Estimates, from a fitted model

Columns: ML-estimated energy gap [electronvolts]; ML-estimated volume per atom [Å³ per atom]; ML-estimated highest phonon frequency [cm⁻¹]; ML-estimated Young's modulus [GPa]; ML-estimated heat conductivity [W/(m K)]
Rb2DyCu3Te4 is 1.24, 29, 188, 41.5, 0.79
ScNaTl2S2Te3 is 0.80, 28, 319, 32.3, 0.57
Li2SrO2 is 6.29, 12.1, 513, 133, 6.4
Rb0.2K0.8SbSe2 is 1.55, 31, 227, 24.7, 0.75
Cs0.6Rb0.4GdZnTe3 is 2.06, 35, 193, 30.7, 0.74
SnP0.78As1.22O6 is 4.22, 13.9, 1129, 59, 2.91
Cs2InGaSe4 is 2.68, 35, 269, 23.5, 0.73
rubidium silver bismuth chloride is 2.67, 30, 276, 23.1, 0.433